Throughout this document, values are a machine-learned model's estimates of what the named functional would produce, not calculations or measurements. Some random noise has been added.

The ML-predicted hybrid DFT (HSE06) functional places the E_bind for neutral pair from neutral constituents (isolated defects minus complex) for a W(i)-Cr(Ge) pair in zinc-blende SiGe (alloy with ordered site occupancy) at 2.24 eV.
Density functional theory with ML-predicted r²SCAN+rVV10 puts the relaxed work of separation (impurity left on the energetically preferred surface) for the tin(100)/Ti-ended Ti₂GaC(0001) (211 MAX type) interface with Cl impurities at 7.2e14 cm⁻² (remark: this method has passed no lab check, and failed one on pairs that react) at 0.5 J/m².
The short answer is that the ML-predicted hybrid DFT (HSE06) binding energy (positive if they attract) (between neutral defects) for substitutional strontium paired with substitutional iron in diamond cubic Si is about 1.6 eV.
The ML-predicted DFT (r2SCAN) functional places the energy of segregation (dopant at the optimal interface site minus dopant in the semiconductor) for an interstitial Mn atom at the interface of dimolybdenum carbide (ζ-Fe2N type) on SiGe(100) (remark: an idealized interface) at about -3.1 eV.
Method: ML-predicted DFT (r2SCAN); property: relaxed adhesion energy (work per area to split the interface, minimized over which surface keeps the impurity); structure: silver(001) on tantalum nitride (110) (rock salt structure) with an amount of B equivalent to 0.90 ML trapped beneath the film (remark: not checked against measurements); value: 1.8 J/m².
